Rough figures, taken from calculations and perturbed at random

- beta-Si3N4, Ge occupying one Si site in the first coordination shell of the Si vacancy: approximate HSE06 (remark: Ge_Si–v_Si can rearrange into a lower defect; v_Si can rearrange into a lower defect) binding energy (positive if they attract) (Ge_Si(0) + v_Si(-2) → Ge_Si–v_Si(-2)) 0.33 eV
- wurtzite AlN in P63mc, Hf substituting for Al beside substitutional Ge on the Al sublattice: approximate HSE06 binding energy (positive if they attract) (Fermi level at mid-gap) -0.86 eV
- InGaZnO4 in P2/m, N in place of one O atom paired with Si substituting for Ga, an ordered alloy: approximate HSE06 fixed-charge binding energy (q = 0) 0.61 eV
- α-Al2O3 in R-3c, complex of substitutional Zn on the Al sublattice and an extra, interstitial H atom: approximate HSE06 binding energy (positive if they attract) (Zn_Al(-1) + H_i(+1) → Zn_Al–H_i(0)) 0.61 eV
- zinc-blende SiGe, C_Si-P_Ge complex, an ordered alloy: approximate HSE06 (remark: C_Si–P_Ge(+1) can rearrange into a lower defect; C_Si(0) can rearrange into a lower defect) binding energy (positive if they attract) (C_Si(0) + P_Ge(+1) → C_Si–P_Ge(+1)) -0.26 eV
- silicon, Au_Si-Ga_Si complex: approximate HSE06 binding energy (positive if they attract) (between neutral defects) 1.45 eV
- HfZrO4 in Pc, complex of a La_Zr substitution and Sc on the Hf site, an ordered alloy: approximate HSE06 binding energy (attraction positive) for La_Zr(0) + Sc_Hf(0) → La_Zr–Sc_Hf(0) 0.78 eV
- CaF2 in Fm-3m, substitutional O on the F sublattice paired with a V_Ca vacancy: approximate HSE06 (remark: the host may rearrange around O_F–v_Ca(-1); O_F–v_Ca can rearrange into a lower defect; the host may rearrange around O_F(+1)) binding energy (positive if they attract) (O_F(+1) + v_Ca(-2) → O_F–v_Ca(-1)) 2.01 eV